Crystal, Symmetry, System, Theory, Lattice thermal conductivity without isotope scattering [W/(m·K)]
CaSc2HfO6, P21/c, at 300 K, ML-r²SCAN, 2.80